{"formula": "amorphous B81N19 at 2.943 g/cm³", "xc": "ML-r²SCAN+rVV10", "remark": "a learned potential made the glass", "formation energy per atom [eV/atom]": -0.1}